ML-DFT-r2SCAN gives Pd on top of GaN(0001̄) an interfacial energy per unit area (γ_int) of 0.1 J/m2.

ML-DFT-r2SCAN predicts that Y₂In on top of InP(100) has an interfacial energy per unit area (γ_int) of -1.8 J/m2.

ML-DFT-r2SCAN predicts that ZrNi₂Si₂ on top of AlSb(001) has an interfacial energy per unit area (γ_int) of 1.1 J/m2.

ML-DFT-r2SCAN gives ReO₃ on top of GaAs(100) an interfacial energy per unit area (γ_int) of -0.6 J/m2.